Task: estimate the ML-r2SCAN with HSE06 band edges result for a LaSe/Si(111) Schottky contact, with In segregated at the interface (remark: this method failed a lab check).
Answer: electron barrier 0.6 eV

Task: estimate the ML-r2SCAN with HSE06 band edges result for NbRh on 3C-SiC(001) (remark: this method failed a lab check).
Answer: electron barrier 0.6 eV